Surrogate-model predictions

Task: estimate the ML-r²SCAN+rVV10 result for RbLaS2(10-14) (R-3m) covered by W2B(101) (I4/mcm) (remark: this method failed a lab check: work of separation).
Answer: work of separation 1.3 J/m²

Q: What does ML-r²SCAN+rVV10 give for BeF2(10-11) (P3_121) covered by SbI3(0001) (R-3)?
A: The work of separation is 0.2 J/m².

Task: estimate the ML-r²SCAN+rVV10 result for NiAl(110) (Pm-3m) covered by Fe3Si(100) (Fm-3m).
Answer: work of separation 3.5 J/m²

Task: estimate the ML-r²SCAN+rVV10 result for TaN(10-10) (P-6m2) covered by Pd2B(101) (Pnnm).
Answer: work of separation 1.5 J/m²

Task: estimate the ML-r²SCAN+rVV10 result for Pnma Pt2Ge3(100) on F-43m TbNiSb(110) (remark: this method failed a lab check: work of separation).
Answer: work of separation 2.4 J/m²

Task: estimate the ML-r²SCAN+rVV10 result for Pm-3m CoAl(111) on Pm-3n V3Ge(111).
Answer: work of separation 6.1 J/m²

Task: estimate the ML-r²SCAN+rVV10 result for CaAgP(10-10) (P-62m) covered by Pd(111) (Fm-3m) (remark: this method failed a lab check: work of separation).
Answer: work of separation 2.9 J/m²

Task: estimate the ML-r²SCAN+rVV10 result for LiPd(10-10) (P-6m2) covered by Cu3Sn(001) (Pmmn).
Answer: work of separation 3 J/m²

Task: estimate the ML-r²SCAN+rVV10 result for Bi(01-12) (R-3m) covered by MoO2(101) (P4_2/mnm).
Answer: work of separation 0.9 J/m²

Task: estimate the ML-r²SCAN+rVV10 result for ZrTe2(0001) (P-3m1) covered by YSi(111) (Cmcm).
Answer: work of separation 0.8 J/m²

Task: estimate the ML-r²SCAN+rVV10 result for PdS2(001) (Pbca) covered by HfO2(001) (P4_2/nmc).
Answer: work of separation 0.3 J/m²

Q: What does ML-r²SCAN+rVV10 give for Fd-3m Mg2GeO4(110) on Fddd Sc2Te3(001)?
A: The work of separation is 1.4 J/m².